Within ML-DFT-r2SCAN, ruthenium tungsten osmium silicide (Ru3WOs3Si2) [P-62m] is found to have a calculated density of 15.0 g/cm^3.